# Properties predicted by machine learning

Si2OS3 in C2
functional: ML-r2SCAN+rVV10
shear modulus: 24.9 GPa